Approximate values from a learned model for known or invented materials

We ran ML-DFT-r2SCAN on Mg5ZnGa2 (space group I4/mcm, No. 140) and found that its B_0 is 49 GPa.
When K2NaI3O9 (space group P1, No. 1) is calculated with ML-DFT-r2SCAN, the effective hole mass is 3 m₀.
We ran ML-r²SCAN+rVV10 on monolayer h-BN on Hf(10-10) and found that its rigid work of separation is 1.3 J m⁻².
We ran ML-DFT-r2SCAN on La3Zr2Zn5Co2Ni9 (space group R-3m, No. 166) and found that its plasma energy ħω_p is 2.2 eV.
When PdSe2 monolayer on an Al (111) electrode is calculated with ML-r²SCAN+rVV10, the rigid work of separation is 2.3 J m⁻².
We ran ML-DFT-r2SCAN on Ho3Sc2Al4 (space group P63/mcm, No. 193) and found that its B_0 is 68 GPa.
We ran ML-DFT-r2SCAN on CaAg2Al (space group R-3m, No. 166) and found that its B_0 is 56 GPa.
When the (112) surface of BiCdAlS4 (space group P4/nnc) is calculated with ML-r²SCAN+rVV10, the surface formation energy is 0.4 J m⁻².